{"formula": "HfTa2O6", "sg": "C2/m", "xc": "ML-HSE", "optical birefringence": 0.63}
{"formula": "NbMoFe3", "sg": "C2/c", "xc": "ML-r²SCAN", "LSPR quality factor −ε′/ε″ (λ = 633 nm)": 0.0}